compound & theory & remark & work of separation [J/m²] \\
\hline
Ta2O5(100) on a Zn3Mo2O9(001) substrate & ML-r²SCAN+rVV10 & this method failed a lab check & 1.20 \\
R-3 ZnPtF6(01-12) on R-3m RbNdS2(10-14), fit 2 & ML-r²SCAN+rVV10 & this method failed a lab check & 0.60 \\
NiSi2(111) on a t-HfO2(100) substrate & ML-r²SCAN+rVV10 & this method failed a lab check & 1.42 \\
Ru4Si3(001) on a Xe(111) substrate & ML-r²SCAN+rVV10 & this method failed a lab check & 0.26 \\
K2PtCl4(201) on a CsBr(110) substrate, lattice match 2 & ML-r²SCAN+rVV10 & this method failed a lab check & 0.28 \\
Ag2SO4(011) on a GaF3(10-14) substrate & ML-r²SCAN+rVV10 & this method failed a lab check & 1.04 \\
Pt(100) on a Cu2O(110) substrate & ML-r²SCAN+rVV10 & this method failed a lab check & 2.43 \\
LiZn(111) on a Bi12GeO20(100) substrate & ML-r²SCAN+rVV10 & this method failed a lab check & 1.63 \\
Na(100) on a SrS(100) substrate & ML-r²SCAN+rVV10 & this method failed a lab check & 0.34 \\
MgI2(0001) on a Si(110) substrate & ML-r²SCAN+rVV10 & this method failed a lab check & 0.20 \\
Dy2O3(110) on a ZnF2(110) substrate & ML-r²SCAN+rVV10 & this method failed a lab check & 1.48 \\
YbHg(111) on a RbPrSe2(0001) substrate & ML-r²SCAN+rVV10 & this method failed a lab check & 0.32 \\